Estimated by a model fitted to DFT

formula  method  remark  interfacial work of separation [J/m²]
P-43m Cu3NbSe4(100) on Pnma SrHfO3(010)  surrogate r2SCAN+rVV10  -  1.06
Ir₂Si (001) (Pnma)/TmAu (100) (Pm3̄m)  surrogate r2SCAN+rVV10  -  4.08
TiGe₂ (001) (Fddd)/CuI (100) (F4̄3m)  surrogate r2SCAN+rVV10  this method failed a lab check: work of separation  0.92
Sr₃SnO (100) (Pm3̄m)/AlN (101̄0) (P6₃mc)  surrogate r2SCAN+rVV10  this method failed a lab check: work of separation  1.78
In (001) (I4/mmm)/Si (111) (Fd3̄m)  surrogate r2SCAN+rVV10  this method failed a lab check: work of separation  1.79
Fm-3m HoAs(100) on P4/mmm MnPt(101)  surrogate r2SCAN+rVV10  -  2.18
ZnSiO₃ (100) (C2/c)/C (111) (Fd3̄m)  surrogate r2SCAN+rVV10  -  1.47
HoRh (110) (Pm3̄m)/Ag (100) (Fm3̄m)  surrogate r2SCAN+rVV10  -  2.38
ScS (100) (Fm3̄m)/TiRu (111) (Pm3̄m)  surrogate r2SCAN+rVV10  -  2.79
Ti₅Si₃ (101̄0) (P6₃/mcm)/LaN (100) (Fm3̄m)  surrogate r2SCAN+rVV10  this method failed a lab check: work of separation  2.58
R-3m Al4C3(0001) on Fm-3m TbN(100)  surrogate r2SCAN+rVV10  -  1.32
Ta₃B₂ (100) (P4/mbm)/Ta₂C (101̄0) (P3̄m1)  surrogate r2SCAN+rVV10  -  5.72
TaAs₂ (201̄) (C2/m)/ThNi₂ (0001) (P6/mmm)  surrogate r2SCAN+rVV10  -  3.29
ScGe (111) (Cmcm)/ScB₂ (101̄1) (P6/mmm)  surrogate r2SCAN+rVV10  -  2.68
Pnma Ir3Si4(100) on P31c Si3N4(10-10)  surrogate r2SCAN+rVV10  this method failed a lab check: work of separation  2.88
GaN (111)A (F4̄3m)/MgCl₂ (0001) (P3̄m1)  surrogate r2SCAN+rVV10  -  0.27
Sn (110) (I4₁/amd)/Ti₃AlN (110) (Pm3̄m)  surrogate r2SCAN+rVV10  -  3.48
Co₂FeAl (100) (Fm3̄m)/FePt (100) (P4/mmm)  surrogate r2SCAN+rVV10  -  4.59
C2/m TiO(20-1) on C2/m Ni3Sn4(001)  surrogate r2SCAN+rVV10  -  2.52
P42/mnm Ti2N(111) on Fm-3m SrTe(100)  surrogate r2SCAN+rVV10  this method failed a lab check: work of separation  1.09
Zn (0001) on a WSi₂ (110) substrate  surrogate r2SCAN+rVV10  this method has passed no lab check, and failed one on pairs that react  2
PtGe (001) (Pnma)/Ba₂HfS₄ (001) (I4/mmm)  surrogate r2SCAN+rVV10  this method failed a lab check: work of separation  0.82
Fm-3m LaH2(111) on R-3m Pt3Te4(0001)  surrogate r2SCAN+rVV10  -  1.95
WC (112̄0) (P6̄m2)/NaI (100) (Fm3̄m)  surrogate r2SCAN+rVV10  this method failed a lab check: work of separation  0.62